rhombohedral Ba$_{4}$SrGa$_{2}$ intermetallic (R$\bar{3}$m) / ML-DFT-r2SCAN / elastic constant (C12): 12 GPa